Estimated by a model fitted to DFT

Cu2O in Pn-3m, Al migration by the interstitial mechanism, cuprite, charge +3 by ML-DFT-HSE06 -> migration barrier 0.76 eV